Machine-learning estimates, not calculations

When Be(0001) on WSi-ended W5Si3(110) (W5Si3 structure) is calculated with estimated r²SCAN+rVV10 (remark: this method has passed no lab check, and failed one on pairs that react), the work of separation (WoS) is 4.18 J/m2.